| crystal | space group | method | mh* [m0] |
|---|---|---|---|
| Pb₃S₂I₂ | C2/m | ML-r²SCAN+rVV10 | 0.62 |